Surrogate-model predictions

| formula | theory | remark | result |
|---|---|---|---|
| Fd-3m ScNi2(111) on P63/mmc TiSe(10-10) | surrogate r2SCAN+rVV10 | - | work of separation (WoS) 2.3 J/m2 |
| tetragonal V3S (100) on top of orthorhombic YGe (111) | surrogate r2SCAN+rVV10 | - | work of separation (WoS) 2.6 J/m2 |
| tetragonal CuAl2 (101) on top of hexagonal Tb (10-10) | surrogate r2SCAN+rVV10 | - | work of separation (WoS) 2.8 J/m2 |
| La (001) on Al-terminated 211 MAX-type Nb2AlC (0001) | surrogate r2SCAN+rVV10 | this method has passed no lab check, and failed one on pairs that react | interfacial cleavage energy 2.3 J/m2 |
| cubic Nb3Sn (110) on top of cubic TbHg (110) | surrogate r2SCAN+rVV10 | - | work of separation (WoS) 3.1 J/m2 |
| tetragonal Ta2Ni (211) on top of cubic CaF2 (111) | surrogate r2SCAN+rVV10 | this method failed a lab check: work of separation | work of separation (WoS) 0.9 J/m2 |
| orthorhombic ZrSi (111) on top of W (110) [Im-3m] | surrogate r2SCAN+rVV10 | - | work of separation (WoS) 4.3 J/m2 |
| cubic TmMg (100) on top of monoclinic Ni3Sn4 (100) | surrogate r2SCAN+rVV10 | - | work of separation (WoS) 3.4 J/m2 |
| hexagonal LaGa2 (0001) on top of orthorhombic Cu3PSe4 (010) | surrogate r2SCAN+rVV10 | this method failed a lab check: work of separation | work of separation (WoS) 2.7 J/m2 |
| CuZn (110) on paratellurite-type TeO2 (101) | surrogate r2SCAN+rVV10 | this method failed a lab check: a work of adhesion's change between two substrates | interfacial cleavage energy 0.7 J/m2 |
| Pm-3m Ti3InN(100) on Im-3m Nb(100) | surrogate r2SCAN+rVV10 | - | work of separation (WoS) 3.9 J/m2 |
| rhombohedral RbLaO2 (0001) on top of monoclinic Nb2O5 (001) | surrogate r2SCAN+rVV10 | - | work of separation (WoS) 0.3 J/m2 |